Estimated by a model fitted to DFT

crystal & functional & remark & interfacial work of separation [J/m^2] \\
\hline
SrTl (100) [Pm-3m] on lanthanum fluoride selenide (10-10) [P6_3/mmc] & surrogate r2SCAN+rVV10 & this method failed a lab check: work of separation & 0.97 \\
tungsten diphosphide (021) [Cmc2_1] on thulium oxyiodide (001) [P4/nmm] & surrogate r2SCAN+rVV10 & this method failed a lab check: work of separation & 0.18 \\
Zr2InN (0001) [P6_3/mmc] on titanium diantimonide (110) [I4/mcm] & surrogate r2SCAN+rVV10 & - & 3.48 \\
AlInN2 (100) [Pmc2_1] [wurtzite (11-20)] on silicon disulfide (010) [Ibam] & surrogate r2SCAN+rVV10 & - & 0.53 \\
potassium (100) [Im-3m] on tribarium silicate (001) [I4/mcm] & surrogate r2SCAN+rVV10 & this method failed a lab check: work of separation & 0.82 \\
Y4C5 (010) [Pbam] on PrMg (100) [Pm-3m] & surrogate r2SCAN+rVV10 & - & 2.18 \\
rubidium azide (112) [I4/mcm] on hafnium silicate (110) [I4_1/amd] & surrogate r2SCAN+rVV10 & - & 0.61 \\
Mo3Ge (110) [Pm-3n] on zirconium diboride (10-11) [P6/mmm] & surrogate r2SCAN+rVV10 & - & 4.39 \\
P63/mmc Os(10-10) on Fm-3m BaO(100) & surrogate r2SCAN+rVV10 & this method failed a lab check: work of separation & 1.37 \\
AlGaAs2 (001) [P-4m2] [zincblende (100)] on zinc chromite (100) [Fd-3m] & surrogate r2SCAN+rVV10 & - & 1.74 \\
sodium (110) on a calcium titanate (100) substrate & surrogate r2SCAN+rVV10 & this method failed a lab check: a work of adhesion's change between two substrates & 0.76 \\
platinum (110) [Fm-3m] on NbRh3 (111) [Pm-3m] & surrogate r2SCAN+rVV10 & - & 4.39 \\
ruthenium dioxide (100) [P4_2/mnm] on molybdenum phosphide (10-11) [P-6m2] & surrogate r2SCAN+rVV10 & - & 2.92 \\
R-3m KTbS2(10-14) on Fm-3m LiH(100) & surrogate r2SCAN+rVV10 & - & 0.39 \\
bismuth (0001) [R-3m] on rhodium (100) [Fm-3m] & surrogate r2SCAN+rVV10 & - & 2.42 \\
TiRu (100) [Pm-3m] on CaMg2Bi2 (10-11) [P-3m1] & surrogate r2SCAN+rVV10 & this method failed a lab check: work of separation & 1.98 \\